Estimates, from a fitted model

For each compound: ML-estimated elastic constant C11 [GPa]; ML-estimated compression modulus [GPa]; ML-estimated enthalpy of formation [eV/atom]
NiBrCl: 72 20.7 -0.9
Ag0.9Cu0.1: 135 108 0.02
Ta0.22W0.78: 473 287 -0.09
SbAg: 90 58 0.02
Rb8CeO6 (No. 148): 68 35.5 -1.8
Cu12Ge17(Al4O29)2: 205 118 -2.0
ordered Rb1.5Li0.5CrO4: 48.7 27.5 -2.1
Al4InAs5 (F-43m): 108 71 -0.52
Nb0.66W0.34: 319 218 -0.03
B2Si2O7: 212 80 -2.9
H3P: 9.7 4.73 0.02
Ti0.9Zr0.1B1.97 (No. 191): 643 247 -1.1
MnCdO3: 300 192 -1.7
Mo0.7Fe0.3O1.909: 281 177 -1.9
Eu2Au5F21 (P41212): 54 27.1 -1.9
S5Ge2 (No. 92): 39.2 16.2 -0.37